These calculated values have been blurred a little, so none is exact

β-Ga2O3 (space group C2/m), Ca on Ga's site next to Zn on Ga's site by approximate HSE06 -> E$_{b}$ (energy cost of separating the pair) for $\mathrm{Ca_{Ga}}$ (q = -1) + $\mathrm{Zn_{Ga}}$ (q = -1) -> ($\mathrm{Ca_{Ga}}$-$\mathrm{Zn_{Ga}}$) (q = -2) -0.33 eV
monoclinic HfO$_{2}$ (space group P2$_{1}$/c, monoclinic), scandium-scandium pair ($\mathrm{Sc_{Hf}}$–$\mathrm{Sc_{Hf}}$) by approximate HSE06 (remark: the host may rearrange around Sc_Hf–Sc_Hf(+2); the host may rearrange around Sc_Hf–Sc_Hf(+1)) -> (+2/+1) double donor level above the valence band -0.19 eV
4H-SiC (space group P63mc), C on Si's site next to a vacancy of Si by approximate HSE06 (remark: C_Si–v_Si can rearrange into a lower defect; v_Si can rearrange into a lower defect) -> E$_{b}$ (energy cost of separating the pair) for $\mathrm{C_{Si}}$ (q = 0) + $\mathrm{V_{Si}}$ (q = -1) -> ($\mathrm{C_{Si}}$-$\mathrm{V_{Si}}$) (q = -1) 0.36 eV